Estimated by a model fitted to DFT

cubic PmPo(100)/fcc Al(111)
functional: estimated r2SCAN+rVV10
interface separation energy: 1.16 J/m^2

trigonal Ti₆O(0001)/rhombohedral CaCO₃(0001)
functional: estimated r2SCAN+rVV10
remark: this method failed a lab check: work of separation
interface separation energy: 1.69 J/m^2

α-Pt₂Si(100)/orthorhombic BaZnOS(010)
functional: estimated r2SCAN+rVV10
remark: this method failed a lab check: work of separation
interface separation energy: 1.2 J/m^2

TiN(001) on top of SrMoO₄(112)
functional: estimated r2SCAN+rVV10
remark: this method failed a lab check: a work of adhesion's change between two substrates
work of interfacial separation per unit area: 0.75 J/m^2

tetragonal ZrH₂(101)/cubic KZnF₃(100)
functional: estimated r2SCAN+rVV10
remark: this method failed a lab check: work of separation
interface separation energy: 1.19 J/m^2

Fd-3m HfW2(100) on F-43m NiMnSb(111)
functional: estimated r2SCAN+rVV10
interface separation energy: 4.36 J/m^2

I4/mmm XeF2(101) on Pa-3 PtAs2(110)
functional: estimated r2SCAN+rVV10
interface separation energy: 0.69 J/m^2

Fm-3m Ni(110) on Pnma Sb2Se3(100)
functional: estimated r2SCAN+rVV10
remark: this method failed a lab check: work of separation
interface separation energy: 2.08 J/m^2